Ba2YScS5 (No. 36) by ML-r2SCAN+rVV10 -> shear modulus 28.5 GPa
K2Ba2B6Se3S9 (No. 162) by ML-DFT-r2SCAN -> shear modulus 9.4 GPa
I41md TaP(001) on I41/a CaWO4(112), fit 2 by ML-r2SCAN+rVV10 (remark: this method failed a lab check) -> work of separation per unit area 2.22 J m⁻²
Eu2Ga3Sb4As6N3 (No. 15) by ML-r2SCAN, without spin-orbit coupling, averaged at 300 K, over all directions -> direction-averaged hole mass 2.01 mₑ
Ce2NHCl2 (Ibam), (101) surface by ML-DFT-r2SCAN -> ionization potential (IP) 3.48 eV
MgSiN2(100)/Ga(010) interface by ML-r2SCAN+rVV10 with HSE06 band edges -> n-type Schottky barrier 2.96 eV
aluminium nitride (No. 186), silicon replacing aluminum by an ML model of the study of a defect (r2SCAN, against HSE06's band edges, with one trapped carrier's self-interaction removed) (remark: further charges may be stable) -> defect formation energy E_f (EF at midgap, most favorable chemical potentials) -0.49 eV
MgMn2Ag4SnSe8(103) slab (No. 121) by ML-DFT-r2SCAN -> surface energy per unit area 0.39 J m⁻²
baddeleyite-structured ZrO2(−111)/Rh(001) interface by ML-r2SCAN+rVV10 with HSE06 band edges -> n-type Schottky barrier 2.03 eV
interface of HgxMg1−xSe (x = 0.6875) with ZnxMg1−xSe (x = 0.3125) on InP0.5625Sb0.4375(001) by ML-HSE06 with spin–orbit coupling (remark: this method failed a lab check) -> valence band discontinuity ΔEv (positive if higher in Hg0.6875Mg0.3125Se) 0.52 eV
a-SiAsB (atomic ratio Si:As:B = 23:7:70) by ML-r2SCAN with HSE06's shift (remark: a learned potential made the glass; this method failed a lab check) -> estimated optical band gap Eg from the Tauc plot 2.41 eV
La3BeCrS7 (No. 173), lanthanum vacancy defect by ML-r2SCAN with HSE06 band edges (remark: further charges may be stable) -> acceptor level (0/-) above Ev 0.54 eV
chalcopyrite BeGeAs2(110) slab, from the bulk band edges by ML-DFT-HSE06 -> ionization potential (IP) 5.35 eV
AuGaS (No. 14) by ML-r2SCAN+rVV10 -> mh 0.40 mₑ
Ni(001) on Pd2Si(0001) (Fe2P structure) by ML-r2SCAN+rVV10 (remark: this method failed a lab check) -> interface separation energy 3.56 J m⁻²
CaGd2Cu2O7 (No. 139), calcium–gadolinium anti-site defect pair, charge: 0 by ML-r2SCAN+U -> energy cost of swapping two nearby atoms 0.62 eV
Ag2FeSnS4 (P-42m), (001) surface by ML-DFT-r2SCAN -> E_vac − EF 4.68 eV
Ru2B3/InAs(110) contact by ML-r2SCAN with HSE06 band edges (remark: this method failed a lab check) -> n-type Schottky barrier -0.59 eV
a-B–La–Ti–O (29.4 at.% B, 9.1 at.% La, 1.2 at.% Ti and 60.2 at.% O) by ML-r2SCAN+rVV10 (remark: a learned potential made the glass) -> mass per unit volume 3.55 g/cm³
C solute in Ru at 500 K by ML-DFT-r2SCAN -> ΔG_seg at grain boundaries -1.09 eV
BaZrO3(100)/RbO(011) stack, fit 3 by ML-r2SCAN+rVV10 with HSE06 band edges -> valence band discontinuity ΔEv (positive if higher in BaZrO3) -2.57 eV
PdGeS3 (No. 12), aluminum replacing germanium by an ML model of the study of a defect (r2SCAN+rVV10, against HSE06's band edges) (remark: further charges may be stable) -> defect formation energy E_f (EF at midgap, most favorable chemical potentials) 0.63 eV
Pd9SnSi2 (Ama2) by ML-DFT-r2SCAN -> E_form -0.52 eV atom⁻¹
CuVNbO6(01-1) slab (No. 2) by ML-r2SCAN+U+rVV10 -> surface energy per unit area 0.84 J m⁻²